1. Mg3Ta2BeZnO10 (space group P-1): ML-r2SCAN meta-GGA energy offset between the first and second valence bands 0.016 eV